These calculated values have been blurred a little, so none is exact

compound  system  functional  E$_{b}$ ((Al$_{\mathrm{La}}$-Ge$_{\mathrm{La}}$)$^{-3}$ from Al$_{\mathrm{La}}^{0}$ + Ge$_{\mathrm{La}}^{-3}$, positive if bound) [eV]
A-La$_{2}$O$_{3}$  germanium–aluminum complex (GeLa–AlLa)  approximate HSE06  0.57